Rough figures, taken from calculations and perturbed at random

approximate HSE06 run on In2O3 (Ia-3), interstitial Pt diffusion, bixbyite, charge +2 (remark: r2SCAN's barrier changed by +0.32 eV from the smaller supercell to the larger, so it may not be converged in the cell's size) finished: long-range migration barrier (in all three dimensions) = 1.56 eV
approximate r2SCAN run on Pt (Fm-3m), ruthenium hopping via vacancies, fcc, on Pt's site, paired with a vacancy of Pt (remark: The final single points moved r2SCAN's barrier by -0.27 eV, so it depends on the k-points, or on which electronic state a run finds) finished: activation energy for migration (in all three dimensions) = 1.52 eV
approximate HSE06 run on ZnS (F-43m), substitutional Ni on the Zn sublattice diffusing with a Zn vacancy, q = -2, zinc-blende, unpaired electrons: 2 finished: energy barrier for diffusion (excluding formation) (in all three dimensions) = 0.83 eV
approximate HSE06 run on zinc-blende InP, Ga_In + V_In complex carrying total charge -3 finished: migration enthalpy (in all three dimensions) = 2.26 eV
approximate HSE06 run on GaAs, interstitially diffusing Zn [+2], zinc-blende finished: energy barrier for diffusion (excluding formation) (in all three dimensions) = 0.51 eV
approximate HSE06 run on CaF2 (Fm-3m), N interstitial in charge state -1, fluorite-type, unpaired electrons: 2 finished: migration barrier (in all three dimensions) = 0.66 eV
approximate r2SCAN run on bulk 2H-WS2, F(i)(-1) (remark: r2SCAN's barrier changed by -0.12 eV from the smaller supercell to the larger, so it may not be converged in the cell's size) finished: migration barrier (within the (0 0 1) plane) = 1.27 eV
approximate HSE06 run on Sc2O3, Cu(i)(+2), bixbyite, unpaired electrons: 1 finished: activation energy for migration (in all three dimensions) = 0.66 eV